Estimated by a model fitted to DFT

surrogate r2SCAN+rVV10 gives orthorhombic Ba2ZnAs2(010) covered by rhombohedral diyttrium carbide (0001) (remark: this method failed a lab check: work of separation) an ideal work of separation of 0.9 J m⁻².
surrogate r2SCAN+rVV10 gives cubic SrHg(110) covered by CsCl-type PrHg(110) an ideal work of separation of 1.6 J m⁻².